Surrogate-model predictions for real and hypothetical materials:

When orthorhombic Y<sub>3</sub>Ti<sub>3</sub>Ag<sub>4</sub>CN (Cmmm, orthorhombic) is calculated with ML-r²SCAN, the single-crystal elastic constant C11 is 182 GPa.
When tetragonal K<sub>6</sub>RuO<sub>5</sub>Cl (I-4m2, tetragonal) is calculated with ML-r²SCAN+U, the effective hole mass parallel to the ab plane is 16.1 mₑ.
When K3AuTe (Pnma) is calculated with ML-r²SCAN, the F<sub>vib</sub> including zero-point energy at 298 K is -82 meV/atom.
When Ti5ZnN3 (P63/mcm) is calculated with ML-r²SCAN, the bulk resistivity times mean free path along the axis where the product is largest is 24.3 ×10⁻¹⁶ Ω m².
We ran ML-r²SCAN on TiGa2Ni8W (Fm-3m) and found that its volume dependence of the magnetic moment, ∂ln m/∂ln V is 4.97.
When monoclinic IrVO<sub>4</sub> (P2/c, monoclinic) is calculated with ML-r²SCAN+U and HSE06, the refractive index is 3.37.
We ran ML-r²SCAN+rVV10 on a PdGa(111) (P2<sub>1</sub>3)/Bi<sub>3</sub>Se<sub>4</sub>(0001) (R-3m) junction and found that its contact potential difference is -0.12 eV.
We ran ML-HSE06 on cubic TlRbO (P2<sub>1</sub>3, cubic) and found that its estimated band gap including spin-orbit coupling is 2.25 eV.
We ran ML-HSE06 on Ag vacancy in Ag2InGaSe4 (I-4) (remark: further charges may be stable) and found that its (0/1-) defect level below the bottom of the conduction band is 1.15 eV.
We ran ML-r²SCAN on tetragonal ScOsGeN (I4mm, tetragonal) and found that its R at the reflectance dip is 36.8 %.
We ran ML-r²SCAN on monoclinic SrV<sub>2</sub>CoSb<sub>2</sub>Pb<sub>2</sub>O<sub>16</sub> (C2/m, monoclinic) and found that its cohesive energy including spin-orbit coupling is 4.76 eV/atom.
When ZrW24Mo7 (Fm-3m) is calculated with ML-r²SCAN, the cohesive energy is 7.46 eV/atom.
When orthorhombic Nb<sub>3</sub>V<sub>2</sub>Mo (Cmmm, orthorhombic) is calculated with ML-r²SCAN, the ρ is 8.11 g/cc.
When H in an interstitial position in tetragonal CuHg<sub>2</sub>AlTe<sub>4</sub> (I-4, tetragonal) is calculated with ML-r²SCAN+rVV10, against HSE06's band edges, the depth of the defect's deepest level from the nearer band edge is 0.313 eV.
We ran ML-r²SCAN on monoclinic SrB<sub>2</sub>S<sub>4</sub> (Cc, monoclinic) and found that its maximum longitudinal g coefficient is 183 mV m/N.
We ran ML-HSE06 on rhombohedral Sc<sub>2</sub>MnSiS<sub>6</sub> (R3, rhombohedral) and found that its estimated minimum direct band gap is 2.18 eV.
We ran ML-r²SCAN on rhombohedral In<sub>4</sub>SnAs<sub>4</sub>PbO<sub>14</sub> (R32, rhombohedral) (300 K) and found that its median phonon lifetime (heat-carrying modes) is 5.3 ps.
When a Te atom occupying a Sb lattice site in monoclinic Sr<sub>3</sub>ScInSb<sub>4</sub> (C2, monoclinic) (under the most favorable growth conditions for the defect) is calculated with ML-r²SCAN+rVV10 with HSE06 band edges (remark: further charges may be stable), the E<sub>form</sub> at the VBM (q = +1) is 0.30 eV.
We ran ML-r²SCAN on cubic ZrN<sub>2</sub>Cu (Fm-3m, cubic) and found that its interband imaginary permittivity ε″ at 1.25 eV is 5.77.
We ran ML-r²SCAN on trigonal SrLa<sub>2</sub>O<sub>4</sub> (P3, trigonal) and found that its ρ is 5.94 g/cc.
When Sb2PtAu3 (Pmm2) is calculated with ML-r²SCAN, the interband imaginary permittivity ε″ at 0.5 eV is 82.
When tetragonal Zn<sub>3</sub>Si<sub>3</sub>Sb<sub>8</sub>As<sub>2</sub> (P-4m2, tetragonal) is calculated with ML-r²SCAN+rVV10, the reflectivity at 633 nm is 42.9 %.
We ran ML-r²SCAN+rVV10 on monoclinic C<sub>14</sub>H<sub>10</sub>Ga<sub>2</sub>O<sub>6</sub> (P2<sub>1</sub>/c, monoclinic) and found that its electron DOS effective mass is 6.3 mₑ.
When ZrTi2Ru (F-43m) is calculated with ML-r²SCAN, the rms electron group velocity at E<sub>F</sub> is 3.46 ×10⁵ m/s.